The numbers that follow are not calculations or measurements: all are machine-learned estimates of what the specified method would give. Some random noise has been added.

Evaluating the binding energy (positive if they attract) (between neutral defects) for P substituting for Zn paired with an O interstitial (P_{Zn}–O_{i}) in cubic zinc(II) selenide with ML-predicted HSE06 gives 3.5 eV.
Estimated binding energy Eb (neutral pair from neutral constituents, positive if bound) for the vacancy–ruthenium complex (V_O–Ru_Sr) in tetragonal strontium titanate (ML-predicted HSE06): about 1.4 eV.
Within ML-predicted r2SCAN, the interfacial dopant segregation energy for an interstitial O atom at the Si(110) face beneath a layer of PtAl2 (relaxed from COD 9009032) (remark: an idealized interface) comes to -0.29 eV.
The ML-predicted r2SCAN value of the energy of segregation (dopant at the optimal interface site minus dopant in the semiconductor) for Sn at a site normally held by Si at the boundary between Si(100) and a film of Cu2As (remark: an idealized interface) is -0.17 eV.
The ML-predicted r2SCAN number for the relaxed work of separation (cost per unit area of detaching the film, with the impurity on the more favourable face) of the Sb(0001)/Re-ended ReB2(0001) interface with N at 3.4 atoms per nm² (remark: not checked against measurements) is 1.19 J/m².
For the interface segregation energy of the N_i defect at the interface of Si(100) with an overlayer of a-Nb2O5 (remark: an idealized interface; a learned potential made the glass), ML-predicted r2SCAN yields -0.92 eV.
For reference, the ML-predicted r2SCAN segregation energy (energy change on moving the dopant from inside the semiconductor to its most stable interface site) for the Ru/Si(111) heterointerface hosting an extra Ta atom between lattice sites (remark: an idealized interface) is -2.6 eV.
